Output of a DFT surrogate for possibly hypothetical materials (not calculations):

Na₂BiNpO₆ (P2₁/c, #14)
functional: ML-r2SCAN meta-GGA
mh*: 1.43 m0